Machine-learning estimates, not calculations

crystal	space group	case	functional	remark	result
rock-salt MgO	-	N atom occupying an O site next to a Cl_i interstitial	estimated HSE06	-	energy gain upon N_O(0) + Cl_i(+1) → N_O–Cl_i(+1) 1.06 eV
hexagonal La2O3	P-3m1	nearest-neighbor pair of Na replacing a La atom and As in place of one O atom	surrogate HSE06	-	pair binding energy for a Fermi level at the conduction band's bottom 0.08 eV
Hf0.5Zr0.5O2 in hafnia's polar orthorhombic form, with Hf and Zr in alternate (001) planes	-	As atom occupying a Hf site next to a Zr vacancy	ML-HSE06	shallow levels aren't counted	0/-1 charge-state transition energy above the VBM 1.67 eV
beta-Si3N4	-	Na on Si's site next to interstitial Fe	estimated HSE06	-	binding energy evaluated at the conduction band's bottom -0.12 eV
bixbyite Y2O3	-	interstitially diffusing W, q = +4	surrogate r2SCAN	-	diffusion barrier 2.01 eV
α-quartz SiO2	-	Si_i defect in the first coordination shell of the Li_i defect	ML-HSE06	-	stabilization energy of the pair in Li_i(+1) + Si_i(-1) → Li_i–Si_i(0) 2.15 eV
4H-SiC	-	Se_Si substitution paired with the Si vacancy	ML-HSE06	-	association energy for Se_Si(+1) + v_Si(-1) → Se_Si–v_Si(0) 2.25 eV
ZnTe	F-43m	F on Te moving with a neighbouring V_Te carrying total charge +3, zinc-blende	ML-estimated HSE06	-	migration barrier 1.35 eV
β-Ga2O3	-	As on O's site next to K on Ga's site	surrogate HSE06	-	pair binding energy at total charge +4 4.7 eV
silicon	-	complex of a Cu_i interstitial and a Ni atom at an interstitial site	ML-estimated HSE06	shallow levels aren't counted	transition level above valence band (+1/0) 0.97 eV
α-Al2O3	R-3c	nearest-neighbour configuration of one Mo atom in place of a host Al atom and the Fe-on-Al substitution	surrogate HSE06	-	Fermi-level-dependent binding energy at the conduction band's bottom -0.23 eV
zinc-blende InP	F-43m	C_P-F_P pair	estimated HSE06	-	binding energy in the neutral charge state 1.46 eV
monoclinic ZrO2	P21/c	In on Zr's site next to Te on O's site	estimated HSE06	-	complex binding energy with E_F at the host's own trapped hole's level 1.22 eV
rutile SnO2	P42/mnm	first-neighbour pair formed by a single Lu atom replacing Sn and one Ti atom in place of a host Sn atom	ML-HSE06	shallow levels aren't counted	+1/0 level below the conduction band minimum 2.29 eV
zinc-blende AlAs	F-43m	N_As substitutional defect paired with Te at a site normally held by As at nearest-neighbour distance	estimated HSE06	-	Fermi-level-dependent binding energy at mid-gap 0.13 eV
bulk 2H-WS2	-	Te substituting for S and an extra Be atom between lattice sites on neighbouring sites	estimated HSE06	shallow levels aren't counted	ε(+2/+1) referenced to the valence band edge 0.75 eV